HoTiTaO6 in P21/c by ML-r2SCAN meta-GGA (remark: without LO-TO splitting) → highest zone-center phonon 842 cm⁻¹